Compound, Symmetry, Method, "Smallest vertical gap relative to the band gap E_g, both from DD-r2SCANH [eV]"
double perovskite LuSr₂SbO₆, P2₁/c, ML-DD-r2SCANH with spin-orbit coupling, 0.10
GaSnF₇, C2/m, ML-DD-r2SCANH with spin-orbit coupling, 0.01